Learned estimates of DFT results for real and hypothetical materials (not first-principles results)

[ML-HSE] TaSiMgOxNy glass (Ta:Si:Mg = 46:39:15, O:N = 91:9) (remark: a learned potential made the glass): predicted gap with tail states = 4.20 eV
[ML-HSE] As₈Ga₁₃Se₅₆Si₂₃ glass (remark: a learned potential made the glass): predicted gap without tail states = 2.51 eV
[ML-HSE] amorphous Si62Ta32Sc6 oxynitride with 28% N (remark: a learned potential made the glass): predicted gap with tail states = 3.54 eV
[ML-r²SCAN] amorphous Mg57Si22Al21 oxide (remark: a learned potential made the glass): predicted gap with tail states = 3.93 eV
[ML-r²SCAN+D3] As₂₃Se₇Si₁₈Te₅₂ glass (remark: a learned potential made the glass): predicted gap without tail states = 1.24 eV
[ML-r²SCAN] amorphous Ga98Sr2 oxynitride with 8% N (remark: a learned potential made the glass): predicted gap with tail states = 2.81 eV
[ML-r²SCAN] LaSiOxNy glass (La:Si = 59:41, O:N = 60:40) (remark: a learned potential made the glass): predicted gap with tail states = 2.89 eV
[ML-HSE] SiMgOxNy glass (Si:Mg = 75:25, O:N = 92:8) (remark: a learned potential made the glass): predicted gap with tail states = 4.91 eV
[ML-r²SCAN+D3] As₃₀Se₂₅Si₂₈Te₁₇ glass (remark: a learned potential made the glass): predicted gap without tail states = 1.56 eV
[ML-HSE] Si₀.₇₉Ti₀.₀₈Mg₀.₀₈La₀.₀₅O₁.₈₉₅ glass (remark: a learned potential made the glass): predicted gap with tail states = 4.74 eV
[ML-r²SCAN+D3] amorphous As43S31Se26 (remark: a learned potential made the glass): predicted gap without tail states = 1.85 eV
[ML-HSE] amorphous Ge29Sb5Se66 (remark: a learned potential made the glass): predicted gap without tail states = 2.23 eV
[ML-r²SCAN] amorphous Al65Ge35 oxynitride with 17% N (remark: a learned potential made the glass): predicted gap with tail states = 3.10 eV
[ML-r²SCAN] amorphous Sb54Sn46 oxynitride with 37% N (remark: a learned potential made the glass): predicted gap with tail states = 1.90 eV
[ML-HSE] amorphous Ta45Te33Mg22 oxynitride with 40% N (remark: a learned potential made the glass): predicted gap with tail states = 2.93 eV
[ML-HSE] amorphous Ge17Si21Se62 (remark: a learned potential made the glass): predicted gap without tail states = 2.53 eV
[ML-r²SCAN+D3] Sb₄₆Se₅₄ glass (remark: a learned potential made the glass): predicted gap without tail states = 1.32 eV
[ML-r²SCAN] Si₀.₅₃Ti₀.₂₄La₀.₁₂Al₀.₁₁O₁.₈₈₅ glass (remark: a learned potential made the glass): predicted gap with tail states = 3.29 eV
[ML-HSE] As₄₁S₄₉Se₁₀ glass (remark: a learned potential made the glass): predicted gap without tail states = 2.54 eV
[ML-r²SCAN] Si₀.₅₅Al₀.₃₅Ti₀.₁O₁.₈₂₅ glass (remark: a learned potential made the glass): predicted gap with tail states = 3.15 eV
[ML-r²SCAN] SiLaScOxNy glass (Si:La:Sc = 54:35:11, O:N = 94:6) (remark: a learned potential made the glass): predicted gap with tail states = 3.98 eV
[ML-r²SCAN] Si₀.₆₃Sc₀.₂₈Ta₀.₀₉O₁.₉₀₅ glass (remark: a learned potential made the glass): predicted gap with tail states = 4.19 eV
[ML-r²SCAN+D3] amorphous Sb49Te51 (remark: a learned potential made the glass): predicted gap without tail states = 0.94 eV
[ML-r²SCAN] amorphous Sb53Al32Sc11Y4 oxynitride with 36% N (remark: a learned potential made the glass): predicted gap with tail states = 2.20 eV
[ML-r²SCAN] Mg₀.₄₈Si₀.₄₂Sc₀.₁O₁.₄₇ glass (remark: a learned potential made the glass): predicted gap with tail states = 4.31 eV
[ML-HSE] Ga₁₈S₇₁Si₁₁ glass (remark: a learned potential made the glass): predicted gap without tail states = 2.81 eV
[ML-HSE] amorphous 96SiO₂·4TiO₂ (remark: a learned potential made the glass): predicted gap with tail states = 5.76 eV
[ML-r²SCAN] SiLaOxNy glass (Si:La = 55:45, O:N = 82:18) (remark: a learned potential made the glass): predicted gap with tail states = 3.56 eV
[ML-r²SCAN] Si₀.₅₁Y₀.₃₂Al₀.₀₉Sc₀.₀₈O₁.₇₅₅ glass (remark: a learned potential made the glass): predicted gap with tail states = 4.61 eV
[ML-r²SCAN+D3] As₁₁Ge₂₀Se₅₆Si₁₃ glass (remark: a learned potential made the glass): predicted gap without tail states = 1.77 eV
[ML-HSE] Ge₄S₁₅Sb₁₁Se₅₀Si₂₀ glass (remark: a learned potential made the glass): predicted gap without tail states = 2.65 eV
[ML-r²SCAN] amorphous Mg48Si29Y19Sc4 oxynitride with 40% N (remark: a learned potential made the glass): predicted gap with tail states = 2.92 eV